Machine-learning estimates, not calculations

We ran ML-HSE06 on an extra, interstitial Li atom beside substitutional Br on the O sublattice in alpha-quartz GeO2 and found that its binding energy with pair and constituents neutral is 2.38 eV.